Estimated by a model fitted to DFT

When F on O's site next to S on O's site in bixbyite In2O3 in Ia-3 is calculated with surrogate HSE06 (remark: shallow levels aren't counted), the E(5+/3+) - E_VBM is 0.53 eV.
We ran estimated HSE06 on the Si-Ca pair (Si_Ga–Ca_Ga) in monoclinic gallium sesquioxide (remark: shallow levels aren't counted) and found that its E(+/0) - E_VBM is 0.53 eV.